| Compound | Symmetry | Method | Result |
|---|---|---|---|
| Fr2Se5 | P21 | ML-r²SCAN | net magnetic moment μ 0.000 μ_B/atom |
| Cu2ZnSiTe4(110) covered by Cu2ZnGeTe4(001) | - | ML-r²SCAN+rVV10 with HSE06 band edges | conduction band discontinuity ΔE_c (positive if higher in Cu2ZnGeTe4) -0.32 eV |
| K2Sc6MnS12 | P-1 | ML-r²SCAN | m*_DOS,h 2.38 m₀ |
| Zr6MoBi | R-3 | ML-r²SCAN | lowest volume plasmon energy E_p 16.7 eV |